Output of a DFT surrogate (not first-principles results).

When amorphous alumina with a ScCu overlayer is calculated with ML-DFT (r2SCAN) (remark: a learned potential made the glass; this method failed a lab check), the effective work function (EWF) is 3.49 eV.

When crystalline Nb3TaN4 on amorphous HfO2 with 4.5 O/nm² between them is calculated with ML-DFT (r2SCAN) (remark: a learned potential made the glass; this method failed a lab check), the effective work function (EWF) is 4.76 eV.

When amorphous hafnium silicate with a crystalline TaWN$_{2}$ overlayer, interfacial oxygen 2 nm⁻² is calculated with ML-DFT (r2SCAN) (remark: a learned potential made the glass; this method failed a lab check), the effective work function (EWF) is 5.47 eV.

We ran ML-DFT (r2SCAN) on amorphous zirconia with a crystalline Hf$_{3}$VC$_{4}$ overlayer (remark: a learned potential made the glass; this method failed a lab check) and found that its effective work function (EWF) is 4.17 eV.

We ran ML-DFT (r2SCAN) on amorphous zirconia with a CuSi$_{3}$ overlayer (remark: a learned potential made the glass; this method failed a lab check) and found that its effective work function (EWF) is 3.87 eV.

We ran ML-DFT (r2SCAN) on amorphous zirconia with a crystalline Hf$_{3}$Al overlayer, interfacial oxygen 2 nm⁻² (remark: a learned potential made the glass; this method failed a lab check) and found that its effective work function (EWF) is 3.56 eV.

We ran ML-DFT (r2SCAN) on amorphous hafnium oxide with a zirconium trialuminide overlayer, interfacial oxygen 7 nm⁻² (remark: a learned potential made the glass; this method failed a lab check) and found that its effective work function (EWF) is 3.49 eV.

When amorphous zirconia with a Pd$_{3}$Mo overlayer, interfacial oxygen 7 nm⁻² is calculated with ML-DFT (r2SCAN) (remark: a learned potential made the glass; this method failed a lab check), the effective work function (EWF) is 5.54 eV.

We ran ML-DFT (r2SCAN) on crystalline Cu3TaN4 on amorphous HfO2 (remark: a learned potential made the glass; this method failed a lab check) and found that its effective work function (EWF) is 4.27 eV.

We ran ML-DFT (r2SCAN) on amorphous hafnium oxide with a crystalline MoTcC$_{2}$ overlayer, interfacial oxygen 4.5 nm⁻² (remark: a learned potential made the glass; this method failed a lab check) and found that its effective work function (EWF) is 4.39 eV.

When amorphous hafnium oxide with a Ga$_{3}$Cu overlayer, interfacial oxygen 2 nm⁻² is calculated with ML-DFT (r2SCAN) (remark: a learned potential made the glass; this method failed a lab check), the effective work function (EWF) is 4.26 eV.

We ran ML-DFT (r2SCAN) on amorphous zirconia with a crystalline MoCdC$_{2}$ overlayer (remark: a learned potential made the glass; this method failed a lab check) and found that its effective work function (EWF) is 3.97 eV.

When largely disordered BeTl on amorphous ZrO2 with 7 O/nm² between them is calculated with ML-DFT (r2SCAN) (remark: a learned potential made the glass; this method failed a lab check), the effective work function (EWF) is 4.08 eV.

We ran ML-DFT (r2SCAN) on amorphous zirconia with a largely disordered Zr$_{3}$Os overlayer, interfacial oxygen 4.5 nm⁻² (remark: a learned potential made the glass; this method failed a lab check) and found that its effective work function (EWF) is 3.56 eV.

When amorphous alumina with a BeSb overlayer is calculated with ML-DFT (r2SCAN) (remark: a learned potential made the glass; this method failed a lab check), the effective work function (EWF) is 3.87 eV.

We ran ML-DFT (r2SCAN) on amorphous alumina with a BaTi overlayer, interfacial oxygen 4.5 nm⁻² (remark: a learned potential made the glass; this method failed a lab check) and found that its effective work function (EWF) is 3.03 eV.

We ran ML-DFT (r2SCAN) on crystalline Ag3Zr on amorphous HfO2 (remark: a learned potential made the glass; this method failed a lab check) and found that its effective work function (EWF) is 3.78 eV.

When Mg3Pt on amorphous HfO2 is calculated with ML-DFT (r2SCAN) (remark: a learned potential made the glass; this method failed a lab check), the effective work function (EWF) is 3.34 eV.

When amorphous hafnium oxide with a crystalline TaYN$_{2}$ overlayer, interfacial oxygen 7 nm⁻² is calculated with ML-DFT (r2SCAN) (remark: a learned potential made the glass; this method failed a lab check), the effective work function (EWF) is 3.93 eV.

We ran ML-DFT (r2SCAN) on amorphous alumina with a CrMn overlayer (remark: a learned potential made the glass; this method failed a lab check) and found that its effective work function (EWF) is 4.17 eV.

When amorphous hafnium silicate with a crystalline V$_{3}$TiN$_{4}$ overlayer is calculated with ML-DFT (r2SCAN) (remark: a learned potential made the glass; this method failed a lab check), the effective work function (EWF) is 4.25 eV.

We ran ML-DFT (r2SCAN) on Ru3Be on amorphous HfO2 (remark: a learned potential made the glass; this method failed a lab check) and found that its effective work function (EWF) is 4.26 eV.

When amorphous alumina with an IrV overlayer, interfacial oxygen 7 nm⁻² is calculated with ML-DFT (r2SCAN) (remark: a learned potential made the glass; this method failed a lab check), the effective work function (EWF) is 5.36 eV.

When amorphous zirconia with a Pd$_{3}$Be overlayer is calculated with ML-DFT (r2SCAN) (remark: a learned potential made the glass; this method failed a lab check), the effective work function (EWF) is 4.60 eV.